Machine-learning estimates for materials that may not exist:

According to ML-r²SCAN+rVV10 with HSE06 band edges, trigonal Sm₂O₂S(0001) covered by orthorhombic SrCaGe(100), fit 2 (remark: 4f levels left out) has a valence offset (film less substrate) of 3.1 eV.

At the ML-r²SCAN level, LaCu2Si2 [I4/mmm] (remark: without LO-TO splitting) shows a highest zone-center phonon frequency of 376 cm-1.

At the ML-HSE06 + spin-orbit coupling level, Cd₀.₃₁₂₅Hg₀.₆₈₇₅Te/Cd₀.₃₁₂₅Mg₀.₆₈₇₅S₀.₁₂₅Te₀.₈₇₅, (110) orientation, at the in-plane lattice constant of MgTe (remark: this method failed a lab check) shows a hole barrier from the first layer into the second of 0.9 eV.

At the ML-r²SCAN level, the CoSi/amorphous HfO₂ interface (remark: a learned potential made the glass; this method failed a lab check) shows an effective work function of 4.1 eV.

According to ML-r²SCAN+rVV10, a dilute Pd solute in As [R-3m] has a heat of solution from its element of 0.0 eV.

At the ML-r²SCAN level, monoclinic ThGeSe₃ [P2₁/m, no. 11] shows a formation energy of -1.2 eV/atom.

At the ML-r²SCAN+rVV10 level, P63mc InN(10-10) on I4/mmm In(101) (remark: this method failed a lab check) shows a work of separation of 1.7 J/m².

According to an ML model of a dielectric-dependent hybrid + spin-orbit coupling, PbTiO₃/PbTi₀.₂₅Zr₀.₇₅O₃, (001) orientation, at the in-plane lattice constant of GdScO₃ (remark: this method failed a lab check) has a hole barrier from the first layer into the second of 0.2 eV.

At the ML-r²SCAN level, a neutral Hf-site vacancy (V(Hf)) in cubic intermetallic Hf₄IrIn [F-43m, no. 216] (in the hafnium-rich limit) shows a formation energy of 2.1 eV.

At the ML-r²SCAN with HSE06 band edges level, a Sn substitutional on As (Sn(As)) in triclinic PtSi₃As₂ [P1, no. 1] (remark: further charges may be stable) shows a transition level above valence band (0/-1) of 0.0 eV.

At the ML-r²SCAN+rVV10 level, tetragonal strontium tin antimonide Sr₄SnSb₄ [P4₂/nmc, no. 137] (remark: without LO-TO splitting) shows a highest zone-center phonon frequency of 181 cm-1.

At the ML-r²SCAN level, monoclinic intermetallic LaCoSn [C2/m, no. 12] shows a shear modulus of 31 GPa.